Predictions of a model fitted to DFT for real and hypothetical materials (not first-principles results):

crystal, theory, result
I41/amd ZrSiO4(110) on Fm-3m MgSe(100), ML-r²SCAN+rVV10 with HSE06 band edges, ΔEv (ZrSiO4 relative to MgSe) -3.92 eV
KMgH3(110) deposited on cubic HfO2(110), ML-r²SCAN+rVV10 with HSE06 band edges, ΔEv (KMgH3 relative to HfO2) 1.20 eV